Approximate values from a learned model for materials that may not exist:

Compound	Symmetry	Theory	Resistivity times mean free path along worst axis [×10⁻¹⁶ Ω m²]
Tb2ScGe2	#127	ML-DFT-r2SCAN	36.5